Predictions of a model fitted to DFT for known or invented materials:

(10-12)-oriented PrCuBi surface (P63/mmc, No. 194)
functional: ML-r2SCAN
WF: 3.4 eV

crystalline ReZr–amorphous Al2O3 interface
functional: ML-r2SCAN
remark: a learned potential made the glass
work of adhesion Wad for rigid separation: 3.9 J m-2

Y12HfZn2Ge15 (Pmm2, No. 25)
functional: ML-r2SCAN
estimated VBM–CBM gap: 0.0 eV

gold (Fm-3m, No. 225), dilute Sn solute
functional: ML-r2SCAN
heat of solution with respect to the pure elemental solute: 0.1 eV